# Neural-network predictions for possibly hypothetical materials

ML-r2SCAN+rVV10 run on InBi(001) [P4/nmm] deposited on Ca4Sb2O(001) [I4/mmm] (remark: this method failed a lab check) finished: work of separation W_sep = 0.46 J/m^2
ML-r²SCAN run on RhTi gate electrode on amorphous HfO2, with 4.5 interfacial O atoms per nm² (remark: a learned potential made the glass) finished: W_sep (unrelaxed) = 3.78 J/m^2